- Sr2Ni4InSn3 (P-4m2, #115): ML-DFT-r2SCAN formation enthalpy -0.38 eV per atom
- non-crystalline In0.71P0.19Zr0.1O1.74: ML-DFT-r2SCAN (remark: a learned potential made the glass) static dielectric constant 14.4
- amorphous Hf42Zr24Al19Ta15 oxide: ML-r2SCAN+rVV10 (remark: a learned potential made the glass) modulus of elasticity 139 GPa
- CaMg3Al14Ag2 (C2, #5): ML-DFT-r2SCAN predicted energy band gap 0.00 eV